Surrogate-model predictions

We ran estimated r²SCAN+rVV10 on an orthorhombic LaAsTe(101)/orthorhombic YF3(010) stack and found that its ideal work of separation is 0.4 J/m².

When Pm-3m SrMg(110) on I-4 Ni3P(100) is calculated with estimated r²SCAN+rVV10, the ideal work of separation is 2.5 J/m².

We ran estimated r²SCAN+rVV10 on a hexagonal AlB2(10-12)/orthorhombic NdBO3(011) stack (remark: this method failed a lab check: work of separation) and found that its ideal work of separation is 1.2 J/m².

When a cubic HfIr3(100)/orthorhombic Ba3GeO(010) stack is calculated with estimated r²SCAN+rVV10 (remark: this method failed a lab check: work of separation), the ideal work of separation is 1.6 J/m².

We ran estimated r²SCAN+rVV10 on P63/mcm Zr5Ge3(0001) on Pm-3m RuAl(111) and found that its ideal work of separation is 4.7 J/m².

We ran estimated r²SCAN+rVV10 on C2/m Ni3Sn4(001) on Fm-3m Al(100) and found that its ideal work of separation is 2.3 J/m².

When a hexagonal Hf(0001)/orthorhombic PtGe(001) stack is calculated with estimated r²SCAN+rVV10, the ideal work of separation is 3.8 J/m².

We ran estimated r²SCAN+rVV10 on Cmcm ZrSi2(021) on R-3m Sb2Te2Se(0001) (remark: this method failed a lab check: work of separation) and found that its ideal work of separation is 0.5 J/m².

We ran estimated r²SCAN+rVV10 on an orthorhombic Ta3S2(010)/hexagonal ZrTe(10-10) stack and found that its ideal work of separation is 0.3 J/m².

We ran estimated r²SCAN+rVV10 on ScN(001) (rock salt type) covered by La(111) (remark: this method failed its lab check) and found that its ideal work of separation is 1.5 J/m².

When BeAl2O4(100) (olivine type) covered by Sn(100) is calculated with estimated r²SCAN+rVV10 (remark: this method failed a lab check: a work of adhesion's change between two substrates), the ideal work of separation is 0.9 J/m².

When Hf-terminated SrHfO3(010) (orthorhombic perovskite type) covered by CoAl(110) is calculated with estimated r²SCAN+rVV10 (remark: this method failed a lab check: a work of adhesion's change between two substrates), the ideal work of separation is 1.3 J/m².